Estimates for ideal, clean interfaces

Nb₂GaC (0001)/ZrN (100) stack; ML-r2SCAN+rVV10; W_sep: 2.64 J m-2
Hf₂Si (101)/TiSb₂ (101) stack; ML-r2SCAN+rVV10; W_sep: 2.87 J m-2